Predictions of a model fitted to DFT for materials that may not exist

With ML-HSE06 + spin-orbit coupling, we obtain for Al0.5625Ga0.4375As0.125P0.875/GaP on GaAs(001) (remark: this method failed a lab check) a CBM of the second layer relative to the first layer of 0.09 eV.
Calculations on the GaPSb (75% Sb)/InAlP (75% In) interface, coherently strained to (001)-oriented GaAs0.8125P0.1875 with ML-HSE06 + spin-orbit coupling (remark: this method failed a lab check) yield a CBM of the second layer relative to the first layer of 0.03 eV.
Calculations on the AlGaAs (43.75% Al)/In0.5Ga0.5As0.1875P0.8125 interface, coherently strained to (001)-oriented InP with ML-HSE06 + spin-orbit coupling (remark: this method failed a lab check) yield a CBM of the second layer relative to the first layer of -0.23 eV.
With ML-HSE06 + spin-orbit coupling, we obtain for the ZnSSe (37.5% Se)/Ge interface, coherently strained to (110)-oriented GaAs (remark: this method failed a lab check) a CBM of the second layer relative to the first layer of 0.00 eV.
With ML-HSE06 + spin-orbit coupling, we obtain for Hg0.5Zn0.5S/In0.0625Ga0.9375As0.6875Sb0.3125 on InP(110) (remark: this method failed a lab check) a CBM of the second layer relative to the first layer of 0.51 eV.
With ML-HSE06 + spin-orbit coupling, we obtain for AlAs0.625Sb0.375/In0.375Al0.625As0.75Sb0.25 on GaSb(001) (remark: this method failed a lab check) a CBM of the second layer relative to the first layer of -0.15 eV.
Calculations on the In0.5625Ga0.4375As0.5P0.5/GaAsSb (18.75% Sb) interface, coherently strained to (001)-oriented GaAs with ML-HSE06 + spin-orbit coupling (remark: this method failed a lab check) yield a CBM of the second layer relative to the first layer of 0.14 eV.
Calculations on the GaAsSb (50% Sb)/In0.0625Al0.875Ga0.0625As interface, coherently strained to (001)-oriented In0.1875Ga0.8125As with ML-HSE06 + spin-orbit coupling (remark: this method failed a lab check) yield a CBM of the second layer relative to the first layer of 0.03 eV.
Calculations on ZnS0.3125Te0.6875/In0.125Al0.6875Ga0.1875As0.75Sb0.25 on AlAs0.75P0.25(110) with ML-HSE06 + spin-orbit coupling (remark: this method failed a lab check) yield a CBM of the second layer relative to the first layer of -0.25 eV.
Calculations on AlP0.1875Sb0.8125/Cd0.8125Mg0.1875Te on InAs0.375Sb0.625(001) with ML-HSE06 + spin-orbit coupling (remark: this method failed a lab check) yield a CBM of the second layer relative to the first layer of 0.07 eV.
With ML-HSE06 + spin-orbit coupling, we obtain for GaAs0.875P0.125/GaSb on AlAs(001) (remark: this method failed a lab check) a CBM of the second layer relative to the first layer of 0.17 eV.
With ML-HSE06 + spin-orbit coupling, we obtain for Si0.875Sn0.125/In0.25Ga0.75As0.6875Sb0.3125 on In0.05Ga0.95As(001) (remark: this method failed a lab check) a CBM of the second layer relative to the first layer of 0.22 eV.
With ML-HSE06 + spin-orbit coupling, we obtain for the In0.375Al0.125Ga0.5P/GaAsSb (43.75% Sb) interface, coherently strained to (110)-oriented GaAs (remark: this method failed a lab check) a CBM of the second layer relative to the first layer of -0.20 eV.
Calculations on the In0.6875Ga0.3125As0.0625P0.75Sb0.1875/In0.3125Ga0.6875As0.6875P0.3125 interface, coherently strained to (110)-oriented InP with ML-HSE06 + spin-orbit coupling (remark: this method failed a lab check) yield a CBM of the second layer relative to the first layer of -0.23 eV.
With ML-HSE06 + spin-orbit coupling, we obtain for the AlSb/InAsP (75% P) interface, coherently strained to (001)-oriented In0.25Ga0.75As (remark: this method failed a lab check) a CBM of the second layer relative to the first layer of -0.46 eV.
Calculations on the AlAsP (43.75% P)/AlGaAs (31.25% Al) interface, coherently strained to (001)-oriented GaAs with ML-HSE06 + spin-orbit coupling (remark: this method failed a lab check) yield a CBM of the second layer relative to the first layer of 0.36 eV.
Calculations on the AlAsP (31.25% P)/InGaP (87.5% In) interface, coherently strained to (001)-oriented Al0.5Ga0.5P with ML-HSE06 + spin-orbit coupling (remark: this method failed a lab check) yield a CBM of the second layer relative to the first layer of 0.05 eV.
With ML-HSE06 + spin-orbit coupling, we obtain for the In0.75Ga0.25As0.3125P0.6875/In0.8125Ga0.1875As0.5P0.5 interface, coherently strained to (110)-oriented Ge (remark: this method failed a lab check) a CBM of the second layer relative to the first layer of -0.12 eV.
Calculations on CdSe/Al0.5625Ga0.4375As0.375Sb0.625 on InAs(001) with ML-HSE06 + spin-orbit coupling (remark: this method failed a lab check) yield a CBM of the second layer relative to the first layer of 0.98 eV.
Calculations on In0.375Ga0.625As0.75P0.25/Al0.875Ga0.125As0.5Sb0.5 on GaAs(001) with ML-HSE06 + spin-orbit coupling (remark: this method failed a lab check) yield a CBM of the second layer relative to the first layer of 0.29 eV.
With ML-HSE06 + spin-orbit coupling, we obtain for the GeSn (12.5% Sn)/AlAsSb (18.75% Sb) interface, coherently strained to (001)-oriented GaAs (remark: this method failed a lab check) a CBM of the second layer relative to the first layer of 0.02 eV.
Calculations on the InAsSb (12.5% Sb)/InGaSb (31.25% In) interface, coherently strained to (001)-oriented InP with ML-HSE06 + spin-orbit coupling (remark: this method failed a lab check) yield a CBM of the second layer relative to the first layer of 0.84 eV.
Calculations on the In0.25Ga0.75As0.1875Sb0.8125/InAs interface, coherently strained to (110)-oriented GaSb with ML-HSE06 + spin-orbit coupling (remark: this method failed a lab check) yield a CBM of the second layer relative to the first layer of -0.64 eV.
Calculations on the AlGaP (81.25% Al)/InAlP (31.25% In) interface, coherently strained to (110)-oriented GaAs0.25P0.75 with ML-HSE06 + spin-orbit coupling (remark: this method failed a lab check) yield a CBM of the second layer relative to the first layer of -0.09 eV.
Calculations on the In0.3125Ga0.6875As0.75Sb0.25/InGaP (87.5% In) interface, coherently strained to (001)-oriented GaAs0.0625Sb0.9375 with ML-HSE06 + spin-orbit coupling (remark: this method failed a lab check) yield a CBM of the second layer relative to the first layer of 0.28 eV.
With ML-HSE06 + spin-orbit coupling, we obtain for the Al0.5625Ga0.4375As0.3125P0.6875/AlAsP (6.25% P) interface, coherently strained to (001)-oriented GaAs (remark: this method failed a lab check) a CBM of the second layer relative to the first layer of 0.08 eV.
Calculations on the SiGe (31.25% Ge)/SiGe (84.375% Ge) interface, coherently strained to (001)-oriented Si with ML-HSE06 + spin-orbit coupling (remark: this method failed a lab check) yield a CBM of the second layer relative to the first layer of 0.22 eV.
Calculations on the Si/Si0.6875Ge0.28125Sn0.03125 interface, coherently strained to (110)-oriented Ge with ML-HSE06 + spin-orbit coupling (remark: this method failed a lab check) yield a CBM of the second layer relative to the first layer of 0.20 eV.
Calculations on the InGaAs (37.5% In)/In0.3125Al0.6875As0.6875P0.3125 interface, coherently strained to (001)-oriented InP with ML-HSE06 + spin-orbit coupling (remark: this method failed a lab check) yield a CBM of the second layer relative to the first layer of 0.73 eV.
Calculations on the InAlN (25% In)/In0.125Al0.3125Ga0.5625N interface, coherently strained to (10−10)-oriented GaN with ML-HSE06 + spin-orbit coupling (remark: this method failed a lab check) yield a CBM of the second layer relative to the first layer of -0.08 eV.
With ML-HSE06 + spin-orbit coupling, we obtain for the In0.125Al0.875As0.6875P0.3125/GaAs interface, coherently strained to (001)-oriented AlP0.625Sb0.375 (remark: this method failed a lab check) a CBM of the second layer relative to the first layer of -0.14 eV.
With ML-HSE06 + spin-orbit coupling, we obtain for the In0.75Ga0.25As0.4375P0.5625/InAlAs (6.25% In) interface, coherently strained to (001)-oriented InP (remark: this method failed a lab check) a CBM of the second layer relative to the first layer of 0.53 eV.